Estimated by a model fitted to DFT

wurtzite GaN, mobile interstitial Si with charge 0; ML-predicted r2SCAN; long-range migration barrier 1.23 eV
monoclinic ZrO2, substitutional Sn on the Zr sublattice beside substitutional Al on the Zr sublattice; surrogate HSE06; binding energy when E_F lies at the conduction band's bottom 0.13 eV
WC-type TaN, F_Ta + V_Ta complex; estimated r2SCAN; migration barrier 3.41 eV
monoclinic HfO2, Ba in place of one Hf atom next to O replacing a Hf atom; estimated HSE06 (remark: shallow levels aren't counted); +1/0 level, VBM-referenced 1.08 eV
wurtzite ZnO, Be on Zn's site next to Sn on Zn's site; ML-estimated HSE06; binding energy associated with Be_Zn(0) + Sn_Zn(+1) → Be_Zn–Sn_Zn(+1) 0.18 eV
quartz-type GeO2, nearest-neighbour pair of the F interstitial and B at a site normally held by Ge; estimated HSE06; binding energy (positive if they attract) (B_Ge(0) + F_i(0) → B_Ge–F_i(0)) 1.71 eV
rock-salt MgO, C on the O site next to Ga on the Mg site; ML-estimated HSE06 (remark: shallow levels aren't counted); (0/-1) level measured from the valence band maximum 3.73 eV
AlAs (F-43m), Cl_As-V_As pair in charge state +3, zinc-blende; surrogate r2SCAN; diffusion barrier 2.37 eV